crystal  space group  case  functional  remark  transition level above valence band (+1/0) [eV]
RuS<sub>2</sub>  Pa-3, #205  fluorine on the sulfur site  ML-HSE06  further charges may be stable  1.10
Cd<sub>3</sub>ZnO<sub>4</sub>  Pmn2<sub>1</sub>, #31  interstitial cadmium  ML-HSE06  further charges may be stable  1.26
SiC  P63mc  Al on C's site  ML-r²SCAN  further charges may be stable  1.25
ZnTaO3F  P-1  V on Zn's site  ML-HSE06  further charges may be stable  3.98
AcCl<sub>3</sub>  P6<sub>3</sub>/m, #176  hafnium on the actinium site  ML-r2SCAN+rVV10 with HSE06 band edges  further charges may be stable  3.93
SrHfS<sub>3</sub>  Pnma, #62  europium on the strontium site  ML-r2SCAN with HSE06 band edges  further charges may be stable  0.89
Na<sub>2</sub>HgO<sub>2</sub>  I4/mmm, #139  arsenic on the oxygen site  ML-r2SCAN with HSE06 band edges  further charges may be stable  1.36
In7GaO12  C2/c  Fe on Ga's site  ML-HSE06  further charges may be stable  0.67
Na<sub>4</sub>SiO<sub>4</sub>  P4<sub>2</sub>/n, #86  chlorine on the oxygen site  ML-r2SCAN with HSE06 band edges  further charges may be stable  4.43
TlTbZnTe<sub>3</sub>  Cmcm, #63  fluorine on the tellurium site  ML-r2SCAN+rVV10 with HSE06 band edges  further charges may be stable; 4f levels left out  1.13
Dy<sub>3</sub>AgSiSe<sub>7</sub>  P6<sub>3</sub>, #173  arsenic on the silicon site  ML-HSE06  further charges may be stable; 4f levels left out  1.34
AgLiCdSiTe<sub>4</sub>  I-4, #82  magnesium on the lithium site  ML-r2SCAN+rVV10 with HSE06 band edges  further charges may be stable  1.79